Properties predicted by machine learning for known or invented materials (not first-principles results).

Calculations on the (211) surface of Na2Pd6P (Fm-3m) with ML-r2SCAN meta-GGA yield a work function of 4.09 eV.
With ML-r2SCAN meta-GGA, we obtain for a (011) slab of RaBi (Cmcm) a work function of 3.04 eV.
With ML-r²SCAN+rVV10, we obtain for a (221) slab of SiZr<sub>3</sub>N<sub>4</sub> (Pm-3m) a work function of 3.18 eV.
With ML-DFT (PBEsol), we obtain for the (310) surface of Li3Pt (Im-3m) a work function of 3.02 eV.
With ML-DFT (PBEsol), we obtain for a (20-21) slab of ScIn<sub>3</sub>Sb<sub>2</sub>O (P-6m2) a work function of 4.09 eV.
Calculations on the (10-1) surface of Ti2TaC2 (C2/c) with ML-r2SCAN meta-GGA yield a work function of 3.78 eV.
With ML-r2SCAN meta-GGA, we obtain for a (001) slab of Mn<sub>4</sub>Rh<sub>3</sub>O<sub>14</sub> (P4<sub>2</sub>/mnm) a work function of 6.30 eV.
Calculations on the (001) surface of MnOs2O6 (C2/m) with ML-r2SCAN meta-GGA yield a work function of 5.21 eV.